Estimates, from a fitted model

For each compound: ML-estimated conductivity effective mass of electrons [m₀]; ML-estimated bulk modulus B [gigapascals]; ML-estimated dielectric constant; ML-estimated band gap [electronvolts]
bismuth selenide chloride: 0.38 30.0 37 1.5
CeY2.94Tm0.06S6: 3.0 77 17 1.6
Sr0.9La0.1SnO3: 0.37 163 18 4.5
Cd1.15In1.7Sn0.1275Mn0.0225O4: 0.23 159 13 3.1
GeSb: 0.20 40.8 21 0.63